Estimates for ideal, clean interfaces

We ran ML-r2SCAN+rVV10 on Pnma Ni2Si(101) on P63/mmc SrCuAs(11-20) (remark: this method failed a lab check: work of separation) and found that its work of separation is 2.01 J/m².

When hexagonal AlN(10-10) on an ε-ZnO2H2(001) substrate is calculated with ML-r2SCAN+rVV10, the work of separation is 2.19 J/m².

When hexagonal Ru(0001) on an ε-Cu15Si4(100) substrate is calculated with ML-r2SCAN+rVV10, the work of separation is 3.85 J/m².

We ran ML-r2SCAN+rVV10 on cubic LaSe(100) on a hexagonal AlN(10-10) substrate (remark: this method failed a lab check: work of separation) and found that its work of separation is 1.2 J/m².

We ran ML-r2SCAN+rVV10 on trigonal Ti2O(10-10) on a body-centered cubic Nb(110) substrate and found that its work of separation is 4.43 J/m².

When P63mc CdSe(0001)A on P63/mmc BN(0001) is calculated with ML-r2SCAN+rVV10, the work of separation is 0.21 J/m².

We ran ML-r2SCAN+rVV10 on trigonal CaCd2As2(0001) on a cubic SrO(100) substrate and found that its work of separation is 0.83 J/m².

When BeO(10−10) (wurtzite type) with a TiAl(101) overlayer is calculated with ML-r2SCAN+rVV10 (remark: this method failed a lab check: a work of adhesion's change between two substrates), the work of separation is 0.72 J/m².

We ran ML-r2SCAN+rVV10 on F-43m ScNiSb(110) on F-43m GaP(110) and found that its work of separation is 1.5 J/m².

We ran ML-r2SCAN+rVV10 on monoclinic ZrTe3(001) on an orthorhombic ZnCl2(110) substrate (remark: this method failed a lab check: work of separation) and found that its work of separation is 0.2 J/m².

We ran ML-r2SCAN+rVV10 on tetragonal W2B(001) on a face-centered cubic Rh(110) substrate and found that its work of separation is 5.88 J/m².

We ran ML-r2SCAN+rVV10 on Cmc21 Sr2Nb2O7(010) on Fd-3m ZnAl2S4(110) and found that its work of separation is 0.7 J/m².

When monoclinic Pd7Se2(001) on a cubic LaMg(100) substrate is calculated with ML-r2SCAN+rVV10, the work of separation is 4.48 J/m².

We ran ML-r2SCAN+rVV10 on tetragonal MoO2(100) on an orthorhombic Nb3B4(001) substrate and found that its work of separation is 3.03 J/m².

We ran ML-r2SCAN+rVV10 on tetragonal AgInS2(101) on a cubic CdSe(100) substrate and found that its work of separation is 0.56 J/m².

We ran ML-r2SCAN+rVV10 on I4/mmm TiAl3(001) on I41/amd TaBO4(110) (remark: this method failed a lab check: work of separation) and found that its work of separation is 1.99 J/m².

When γ-Ni(100) on a monoclinic Ta2Se3(10-1) substrate is calculated with ML-r2SCAN+rVV10, the work of separation is 1.82 J/m².

When A15 Nb3Te(100) on a monoclinic Ni3Sn4(100) substrate is calculated with ML-r2SCAN+rVV10, the work of separation is 3.56 J/m².

When cubic ZrRh3(110) on an orthorhombic Sr3Sn2O7(100) substrate is calculated with ML-r2SCAN+rVV10 (remark: this method failed a lab check: work of separation), the work of separation is 1.25 J/m².

When cubic SrMg(110) on a 3C-Ag(110) substrate is calculated with ML-r2SCAN+rVV10, the work of separation is 1.88 J/m².

When P-3m1 HfTe2(0001) on Ccce AuSn4(001) is calculated with ML-r2SCAN+rVV10, the work of separation is 0.42 J/m².

When MgCu2-type HfMo2(100) on a cubic Fe(110) substrate is calculated with ML-r2SCAN+rVV10, the work of separation is 4.44 J/m².

We ran ML-r2SCAN+rVV10 on orthorhombic IrSi(101) on a hexagonal FeSn(20-21) substrate and found that its work of separation is 2.42 J/m².

When face-centered cubic Pd(110) on a monoclinic CuAl(10-1) substrate is calculated with ML-r2SCAN+rVV10, the work of separation is 4.88 J/m².